Learned estimates of DFT results for real and hypothetical materials (not calculations):

With ML-r2SCAN+rVV10, we obtain for Ge–Sb–Te glass (29 at.% Ge, 9 at.% Sb and 62 at.% Te) (remark: a learned potential made the glass) a density of 5.57 g/cm3. With ML-r2SCAN+rVV10, we obtain for Al-Hf-O-N glass (cation ratio Al:Hf = 74:26, N/(N+O) = 0.31) (remark: a learned potential made the glass) a density of 5.31 g/cm3. With ML-r2SCAN+rVV10, we obtain for Zr–Si–S glass (61 at.% Zr, 18 at.% Si and 21 at.% S) (remark: a learned potential made the glass) a density of 5.77 g/cm3. Calculations on Ga–Ge–Si–S glass (74 at.% Ga, 14 at.% Ge, 5 at.% Si and 7 at.% S) with ML-r2SCAN+rVV10 (remark: a learned potential made the glass) yield a density of 5.25 g/cm3. Calculations on HfKSrOx glass (Hf:K:Sr = 75:15:10) with ML-r2SCAN+rVV10 (remark: a learned potential made the glass) yield a density of 8.06 g/cm3. With ML-r2SCAN+rVV10, we obtain for Si-B-O-N glass (cation ratio Si:B = 51:49, N/(N+O) = 0.31) (remark: a learned potential made the glass) a density of 2.19 g/cm3. With ML-r2SCAN, we obtain for Fe–Si–P glass (81 at.% Fe, 4 at.% Si and 15 at.% P) (remark: a learned potential made the glass) a density of 7.14 g/cm3. With ML-r2SCAN, we obtain for Co–Bi–Si–B glass (52 at.% Co, 13 at.% Bi, 25 at.% Si and 10 at.% B) (remark: a learned potential made the glass) a density of 8.13 g/cm3.